Neural-network predictions for real and hypothetical materials:

With ML-r²SCAN, we obtain for the neutral Si vacancy (VSi) in tetragonal AcMgSi (space group No. 129) (Si-rich) a ΔE_f of 2.28 eV. Calculations on the neutral Hg vacancy (VHg) in tetragonal HgZn4Si5As10 (space group No. 82) (Hg-rich) with ML-r²SCAN yield a ΔE_f of 1.67 eV. Calculations on the neutral S vacancy (VS) in orthorhombic Np4AuS2 (space group No. 63) (S-rich) with ML-r²SCAN yield a ΔE_f of 4.73 eV. Calculations on the neutral O vacancy (VO) in orthorhombic Re2O5(MoO4)2 (space group No. 32) (O-rich) with ML-r2SCAN+rVV10 yield a ΔE_f of 2.28 eV. Calculations on a neutral Pd vacancy in Pd7Pt2 (space group P-31m) (Pd-rich) with ML-r²SCAN yield a ΔE_f of 0.98 eV. Calculations on the neutral N vacancy (VN) in cubic antiperovskite Cr3GeN (N-rich) with ML-r²SCAN yield a ΔE_f of 2.17 eV. With ML-r2SCAN+rVV10, we obtain for a neutral S vacancy in Y8PTe4S3 (space group R-3m) (S-rich) a ΔE_f of 5.14 eV. Calculations on the neutral Ir vacancy (VIr) in tetragonal Ir3P (space group No. 82) (Ir-rich) with ML-r²SCAN yield a ΔE_f of 0.47 eV. Calculations on the neutral Sr vacancy (VSr) in monoclinic Sr2CoMo3W4O24 (space group No. 3) (Sr-rich) with ML-r2SCAN+U yield a ΔE_f of 10.10 eV. With ML-r²SCAN, we obtain for the neutral In vacancy (VIn) in tetragonal In4MgPd5 (space group No. 123) (In-rich) a ΔE_f of 1.06 eV. Calculations on the neutral vanadium vacancy (Vac_V) in cubic TiVMoRh (space group No. 216) (V-rich) with ML-r²SCAN yield a ΔE_f of 2.85 eV. With ML-r²SCAN, we obtain for a neutral N vacancy in Zr4SnN3 (space group P63/mmc) (N-rich) a ΔE_f of 3.36 eV. With ML-r²SCAN, we obtain for the neutral Ni vacancy (VNi) in tetragonal TaNi13Pd2Al4 (space group No. 83) (Ni-rich) a ΔE_f of 1.29 eV. With ML-r²SCAN, we obtain for the neutral Al vacancy (VAl) in orthorhombic CsCa3AlNi12P7 (space group No. 71) (Al-rich) a ΔE_f of 2.75 eV. With ML-r²SCAN, we obtain for the neutral Rh vacancy (VRh) in orthorhombic Ca2Ga4Si5Rh3 (space group No. 38) (Rh-rich) a ΔE_f of 2.87 eV. Calculations on the neutral N vacancy (VN) in tetragonal InTa2N2 (space group No. 139) (N-rich) with ML-r²SCAN yield a ΔE_f of 2.74 eV. Calculations on the neutral S vacancy (VS) in orthorhombic Ta14S5 (space group No. 62) (S-rich) with ML-r²SCAN yield a ΔE_f of 3.05 eV. Calculations on the neutral Cr vacancy (VCr) in rhombohedral Zr3Cr8Al (space group No. 166) (Cr-rich) with ML-r²SCAN yield a ΔE_f of 1.66 eV. With ML-r²SCAN, we obtain for the neutral Sc vacancy (VSc) in orthorhombic Sc3N4 (space group No. 71) (Sc-rich) a ΔE_f of 6.64 eV. Calculations on the neutral Ba vacancy (VBa) in cubic KBaHgAs (space group No. 216) (Ba-rich) with ML-r²SCAN yield a ΔE_f of 3.59 eV. Calculations on a neutral Sb vacancy in Y3Mo2Sb6 (space group I4/mmm) (Sb-rich) with ML-r²SCAN yield a ΔE_f of 1.15 eV. With ML-r²SCAN, we obtain for a neutral La vacancy in La2Au3Y5 (space group Cmc21) (La-rich) a ΔE_f of 1.93 eV. With ML-r²SCAN, we obtain for a neutral Nb vacancy in NbAu2 (space group P6/mmm) (Nb-rich) a ΔE_f of 1.64 eV. Calculations on the neutral Pt vacancy (VPt) in cubic Ba4Pt6O19 (space group No. 197) (Pt-rich) with ML-r²SCAN yield a ΔE_f of 4.79 eV.